A fitted model's guesses for possibly hypothetical materials (not calculations).

[ML-r²SCAN] Cd2OS (No. 62), at 300 K: thermal diffusivity due to phonons = 0.92 mm²/s